A fitted model's guesses (not simulated directly).

| crystal | theory | remark | estimated Tauc gap [eV] |
|---|---|---|---|
| Si–Al–Ba–Zr–O glass (18.2 at.% Si, 10.2 at.% Al, 4 at.% Ba, 4 at.% Zr and 63.6 at.% O) | ML-r2SCAN with HSE06's shift | a learned potential made the glass; this method failed a lab check | 5.93 |
| Si–Y–Ta–O–N glass (25.9 at.% Si, 5 at.% Y, 4.6 at.% Ta, 51.6 at.% O and 12.9 at.% N) | ML-r2SCAN with HSE06's shift | a learned potential made the glass; this method failed a lab check | 4.43 |
| Zr–Sr–O glass (30.6 at.% Zr, 4.2 at.% Sr and 65.3 at.% O) | ML-r2SCAN with HSE06's shift | a learned potential made the glass; this method failed a lab check | 5.15 |
| Si–B–Ca–O glass (27.5 at.% Si, 4.2 at.% B, 3.5 at.% Ca and 64.8 at.% O) | ML-r2SCAN with HSE06's shift | a learned potential made the glass; this method failed a lab check | 7.26 |
| amorphous Ge50In4Te23Se23 | ML-r2SCAN with HSE06's shift | a learned potential made the glass; this method failed a lab check | 0.45 |
| La–Zr–Ti–O glass (17.8 at.% La, 14.2 at.% Zr, 4.4 at.% Ti and 63.7 at.% O) | ML-r2SCAN with HSE06's shift | a learned potential made the glass; this method failed a lab check | 4.75 |
| Hf–Zr–Sc–La–O glass (16.5 at.% Hf, 8.1 at.% Zr, 7 at.% Sc, 3.5 at.% La and 64.9 at.% O) | ML-r2SCAN with HSE06's shift | a learned potential made the glass; this method failed a lab check | 5.33 |
| amorphous Si49Al43Ni8 oxide | ML-r2SCAN with HSE06's shift | a learned potential made the glass; this method failed a lab check | 5.27 |
| InAgAsSe glass (atomic ratio In:Ag:As:Se = 10:9:12:69) | ML-r2SCAN with HSE06's shift | a learned potential made the glass; this method failed a lab check | 1.08 |
| GeSbSe glass (atomic ratio Ge:Sb:Se = 54:18:28) | ML-r2SCAN with HSE06's shift | a learned potential made the glass; this method failed a lab check | 0.40 |
| amorphous Si70Ta30 oxynitride with 62% N | ML-r2SCAN with HSE06's shift | a learned potential made the glass; this method failed a lab check | 3.50 |
| amorphous Sb45As22Te33 | ML-r2SCAN with HSE06's shift | a learned potential made the glass; this method failed a lab check | 0.40 |
| Zr–O–N glass (40.6 at.% Zr, 16 at.% O and 43.4 at.% N) | ML-r2SCAN with HSE06's shift | a learned potential made the glass; this method failed a lab check | 2.70 |
| amorphous Ta87Mg13 oxide | ML-r2SCAN with HSE06's shift | a learned potential made the glass; this method failed a lab check | 4.69 |
| Bi–Te–Al–O glass (24.6 at.% Bi, 8.1 at.% Te, 5.8 at.% Al and 61.6 at.% O) | ML-r2SCAN with HSE06's shift | a learned potential made the glass; this method failed a lab check | 3.41 |
| Nb–Ti–O glass (24.6 at.% Nb, 4.7 at.% Ti and 70.8 at.% O) | ML-r2SCAN with HSE06's shift | a learned potential made the glass; this method failed a lab check | 4.12 |